This document contains no calculations or measurements, only machine-learned estimates of what each named method would give. Some random noise has been added.

Question: For an interface between Mo8P5 (relaxed from COD 1527600) and Ge(001) containing the F_i defect (remark: an idealized interface), what is the minimum segregation energy (interface minus semiconductor interior, at the most favourable site) in estimated r2SCAN? Answer: about -0.5 eV.
Here the interfacial work of separation for Ce(111) deposited over S impurities at 1.2e15 cm⁻² on delafossite-type PtCoO2(11-20) (remark: this method has passed no lab check, and failed one on pairs that react) is given by estimated r2SCAN+rVV10 as 3.2 J/m².
Question: For the nearest-neighbour configuration of Ca at a site normally held by N and the Cl_O substitutional defect in orthorhombic Si2N2O (remark: all defects neutral), what is the binding energy in estimated HSE06? Answer: 2.2 eV.
For a defect pair in SiGe, ordered as zinc blende (the real alloy is random) with the Zr-on-Si substitution next to a single H atom replacing Si, the neutral complex binding energy at the estimated HSE06 level of theory is 2.13 eV.
Density functional theory with estimated r2SCAN+rVV10 puts the relaxed work of adhesion for a layer of Au(001) on a substrate of Fe2P-type Pd2Si(11-21) with 7.5 atoms/nm² of C sandwiched between them (remark: this method has passed no lab check, and failed one on pairs that react) at 1.0 J/m².
For a system consisting of Si (Fd-3m) containing one Ba atom in place of a host Si atom and vanadium on the Si sublattice as nearest neighbours, the estimated HSE06 binding energy (energy released when two neutral defects form a neutral pair) is about 3.4 eV.
Note that the estimated HSE06 neutral binding energy (referenced to the two isolated neutral defects, positive if pairing is favoured) for a defect pair in Si (Fd-3m) with one La atom in place of a host Si atom next to the Li_i defect is 1.8 eV.
Applied to the Se_O substitutional defect and one Ni atom in an interstitial position on neighbouring sites in anatase TiO2 (remark: all defects neutral), estimated HSE06 gives the pairwise binding energy as 0.4 eV.
Method: estimated r2SCAN+rVV10; property: relaxed work of adhesion; structure: Cu(111) on Sr-ended SrMoO3(001) (cubic perovskite structure) with 2.5 atoms of H per square nanometre where the two meet (remark: this method has passed no lab check, and failed one on pairs that react); value: 1.3 J/m2.
Note on the Ag(001)/Al2O3(0001) (corundum structure) stack with 4.1e14 atoms/cm² of B between the layers (remark: this method failed a lab check: a work of adhesion's change between two substrates): relaxed separation energy per unit area with estimated r2SCAN+rVV10 is 1.4 J/m2.
For a system consisting of an interstitial Na atom at the buried interface of WSi2-covered Si(001) (remark: an idealized interface), the estimated r2SCAN segregation energy (minimum dopant energy over interface sites minus its energy within the semiconductor) is -1.86 eV.
The estimated HSE06 data give the incremental binding energy (separate cluster and interstitial minus the combined complex, all neutral) for the complex formed when a single Mo interstitial joins a dopant-vacancy complex of composition SV in silicon as 2.6 eV.
For the nearest-neighbour configuration of one Hf atom adsorbed on the sheet and P occupying one S site in monolayer WS2, the binding energy (energy released when two neutral defects form a neutral pair) expected from estimated HSE06 is 1.8 eV.
